Task: estimate the ML-r2SCAN shifted to the HSE06 gap+SOC result for Sr4GeSBr2 (P2/m).
Answer: predicted absorption onset relative to the band gap 0.147 eV

Task: estimate the ML-r2SCAN shifted to the HSE06 gap result for RbK3Zn2Sn2 (Pm).
Answer: predicted absorption onset relative to the band gap 0.390 eV

Task: estimate the ML-r2SCAN+U shifted to the HSE06 gap result for NiMn3Cr2P6O24 (P1).
Answer: predicted absorption onset relative to the band gap 0.153 eV

Q: What does ML-r2SCAN+rVV10 shifted to the HSE06 gap give for AgCsRb2Cl4 (Cmcm)?
A: The predicted absorption onset relative to the band gap is 0.101 eV.

Task: estimate the ML-r2SCAN shifted to the HSE06 gap result for BaOsAs2O8 (C2/m).
Answer: predicted absorption onset relative to the band gap 0.128 eV

Task: estimate the ML-r2SCAN+rVV10 shifted to the HSE06 gap result for Cu12H11Br2HgN3O2 (P-1).
Answer: predicted absorption onset relative to the band gap 0.167 eV

Q: What does ML-r2SCAN shifted to the HSE06 gap give for ordered Hg0.5Cd0.5Se (I-42d)?
A: The predicted absorption onset relative to the band gap is 0.043 eV.

Task: estimate the ML-r2SCAN shifted to the HSE06 gap result for Ti2Sn3Te10 (P21).
Answer: predicted absorption onset relative to the band gap 0.206 eV

Task: estimate the ML-r2SCAN shifted to the HSE06 gap result for GaPOS3 (P1).
Answer: predicted absorption onset relative to the band gap 0.318 eV

Task: estimate the ML-r2SCAN+U shifted to the HSE06 gap result for AgCoPO4Cl (P1).
Answer: predicted absorption onset relative to the band gap 0.034 eV

Task: estimate the ML-r2SCAN shifted to the HSE06 gap result for LaMgFrF6 (Imma).
Answer: predicted absorption onset relative to the band gap 0.186 eV

Task: estimate the ML-r2SCAN+rVV10 shifted to the HSE06 gap result for N2TeSeBr2 (Pm).
Answer: predicted absorption onset relative to the band gap 0.252 eV

Task: estimate the ML-r2SCAN+rVV10 shifted to the HSE06 gap result for Ga4AuCu3Te8 (P1).
Answer: predicted absorption onset relative to the band gap 0.094 eV

Q: What does ML-r2SCAN+U shifted to the HSE06 gap give for Fe4Al3S2O17 (R3)?
A: The predicted absorption onset relative to the band gap is 0.079 eV.

Q: What does ML-r2SCAN shifted to the HSE06 gap+SOC give for AlGeSbO6 (P42nm)?
A: The predicted absorption onset relative to the band gap is 0.742 eV.

Task: estimate the ML-r2SCAN shifted to the HSE06 gap result for Mg4B6O12S (I-43m).
Answer: predicted absorption onset relative to the band gap 0.048 eV